{"compound": "Sr4ZnAu2O8", "space_group": "I4/mmm", "method": "ML-r2SCAN meta-GGA", "electronic band gap at the r2SCAN level without SOC [eV]": 1.32}
{"compound": "yttrium oxyselenide", "space_group": "P63/mmc", "method": "ML-r2SCAN meta-GGA", "electronic band gap at the r2SCAN level without SOC [eV]": 2.41}
{"compound": "ScIn2GeRh3S5", "space_group": "P-1", "method": "ML-r2SCAN meta-GGA", "electronic band gap at the r2SCAN level without SOC [eV]": 0.42}
{"compound": "MoBi2O6", "space_group": "P-1", "method": "ML-r2SCAN meta-GGA", "electronic band gap at the r2SCAN level without SOC [eV]": 2.16}